ErAsO3 (P2_1, no. 4) by ML-r²SCAN+U shifted to the HSE06 gap → refractive index at 589 nm for light polarized along c 2.0
zinc manganese chloride ZnMnCl4 (R-3m, no. 166) by ML-r²SCAN+U+rVV10 shifted to the HSE06 gap → refractive index at 589 nm for light polarized along c 1.8
sodium copper phosphide NaCuP (P-62m, no. 189) by ML-r²SCAN+rVV10 shifted to the HSE06 gap → refractive index at 589 nm for light polarized along c 3.1
orthorhombic MgSnN2 by ML-r²SCAN shifted to the HSE06 gap → refractive index at 589 nm for light polarized along c 2.4
silver beryllium indium selenide AgBe2InSe4 (I-42m, no. 121) by ML-r²SCAN+rVV10 shifted to the HSE06 gap → refractive index at 589 nm for light polarized along c 2.8
Li9Cd2P3O14 (P-1, no. 2) by ML-r²SCAN shifted to the HSE06 gap → refractive index at 589 nm for light polarized along c 1.7
KHoP4O12 (C2/c, no. 15) by ML-r²SCAN shifted to the HSE06 gap → refractive index at 589 nm for light polarized along c 1.6
TaHS2 (R3m, no. 160) by ML-r²SCAN+rVV10 shifted to the HSE06 gap → refractive index at 589 nm for light polarized along c 2.8
RaAl2Ge2O8 (P-3) by ML-r²SCAN shifted to the HSE06 gap → refractive index at 589 nm for light polarized along c 1.6
Ge2Si3Se5 (Pnma, no. 62) by ML-r²SCAN+rVV10 shifted to the HSE06 gap → refractive index at 589 nm for light polarized along c 3.6
Rb2MoBr2F4 (I4/mmm) by ML-r²SCAN+U shifted to the HSE06 gap → refractive index at 589 nm for light polarized along c 1.8
potassium cerium gold telluride KCeAuTe3 (Cmcm, no. 63) by ML-r²SCAN+rVV10 shifted to the HSE06 gap → refractive index at 589 nm for light polarized along c 3.2